Surrogate-model predictions

Q: What does ML-predicted HSE06 give for the P_Sn-V_Sn pair in litharge-type SnO?
A: The binding energy (positive if they attract) (P_Sn(+1) + v_Sn(-2) + h⁺ → P_Sn–v_Sn(0)) is 0.83 eV.

Task: estimate the estimated HSE06 result for the first-neighbour pair formed by the Cl-on-C substitution and substitutional Be on the C site in 4H-SiC.
Answer: E_B (neutral) 4.62 eV

Task: estimate the ML-HSE06 result for a complex of hafnium in place of one aluminum atom and tin substituting for aluminum in w-AlN (remark: shallow levels aren't counted).
Answer: ε(+2/0) − E_V 3.67 eV

Q: What does ML-estimated HSE06 give for silver at a substitutional site complexed with vanadium in an interstitial position in diamond cubic silicon [Fd3̄m, No. 227]?
A: The association energy (p-type limit, E_F = E_v, > 0 is attractive) is 0.9 eV.

Task: estimate the ML-HSE06 result for a nearest-neighbor pair of Si substituting for Zr and a Li_Zr substitution in monoclinic ZrO2 (remark: shallow levels aren't counted).
Answer: +1/0 charge-state transition energy above the VBM 0.8 eV

Task: estimate the ML-estimated HSE06 result for substitutional Ca on the Ge site next to Pd occupying one Ge site in diamond-cubic Ge [Fd-3m].
Answer: complex binding energy, Ca_Ge(0) + Pd_Ge(-1) → Ca_Ge–Pd_Ge(-1) 1.34 eV

Task: estimate the estimated HSE06 result for a single Sc atom replacing Si and a vacancy left by a missing Si atom on neighbouring sites in β-Si3N4 (remark: shallow levels aren't counted).
Answer: transition level above valence band (-3/-4) 3.47 eV

Q: What does surrogate HSE06 give for a nearest-neighbor pair of interstitial K and Y on the Ga site in wurtzite GaN [P63mc]?
A: The binding energy with pair and constituents neutral is 0.11 eV.

Q: What does estimated HSE06 give for substitutional Se on the O site and Si substituting for Hf side by side in monoclinic HfO2 [P21/c]?
A: The binding energy of the complex formed via Se_O(+6) + Si_Hf(0) → Se_O–Si_Hf(+6) is 2.85 eV.

Q: What does ML-HSE06 give for C in place of one Se atom next to substitutional Ti on the W sublattice in 2H-WSe2 [P63/mmc] (remark: shallow levels aren't counted)?
A: The transition level above valence band (0/-1) is 0.23 eV.

Q: What does ML-estimated HSE06 give for Hf on Al's site next to Sn on La's site in rhombohedral LaAlO3?
A: The complex binding energy, Hf_Al(+1) + Sn_La(+1) → Hf_Al–Sn_La(+2) is 0.12 eV.

Task: estimate the estimated HSE06 result for a nearest-neighbor pair of an extra, interstitial F atom and a Be_i interstitial in monoclinic Ga2O3.
Answer: binding energy for all-neutral constituents 3.99 eV

Task: estimate the ML-predicted HSE06 result for the N_O-Mn_i complex in alpha-Al2O3 [R-3c] (remark: shallow levels aren't counted).
Answer: +4/+3 level relative to the VBM 0.11 eV

Q: What does ML-r2SCAN give for the interstitial Ti atom [0] in Si2N2O (orthorhombic)?
A: The migration barrier is 0.84 eV.

Task: estimate the estimated HSE06 result for the Se_O-V_O pair in HfZrO4 [Pc] (an ordered alloy) (remark: shallow levels aren't counted).
Answer: (+6/+4) level measured from the valence band maximum 0.76 eV

Task: estimate the estimated HSE06 result for the nearest-neighbour configuration of one Cl atom in an interstitial position and an interstitial H atom in bixbyite Sc2O3 (remark: shallow levels aren't counted).
Answer: +3/+2 level, VBM-referenced 0.12 eV

Q: What does ML-predicted HSE06 give for the As_O-Zn_In pair in bixbyite In2O3?
A: The binding energy for As_O(0) + Zn_In(-1) → As_O–Zn_In(-1) is 0.86 eV.

Task: estimate the surrogate HSE06 result for one Ba atom in place of a host Si atom as a nearest neighbour of a single Sc atom replacing Si in alpha-quartz SiO2 [P3221].
Answer: charge-neutral pair binding energy 2.04 eV

Task: estimate the estimated HSE06 result for an In atom occupying a Zn site next to a Cr interstitial in crystalline InGaZnO4, with Ga and Zn ordered in rows.
Answer: stabilization energy of the pair in In_Zn(+1) + Cr_i(0) → In_Zn–Cr_i(+1) 0.23 eV

Task: estimate the ML-estimated HSE06 result for H interstitial in charge state -1 in anatase TiO2.
Answer: migration barrier 0.64 eV

Task: estimate the ML-HSE06 result for interstitial Be adjacent to Zn occupying one Mg site in rock-salt MgO (remark: shallow levels aren't counted).
Answer: E_C − ε(+2/+1) 1.61 eV

Q: What does ML-predicted HSE06 give for an interstitial vanadium atom next to Ta replacing Ge in α-quartz GeO₂ [P3₁21] (remark: shallow levels aren't counted)?
A: The (2+/+) double donor level above the valence band is 3.62 eV.

Q: What does estimated HSE06 give for Ga(i) carrying total charge +1 in LiTaO3 (rhombohedral)?
A: The diffusion barrier is 1.22 eV.

Q: What does ML-estimated HSE06 give for a complex of beryllium in place of one gallium atom and interstitial hydrogen in cubic GaAs (remark: shallow levels aren't counted)?
A: The 0/-2 charge-state transition energy above the VBM is 1.34 eV.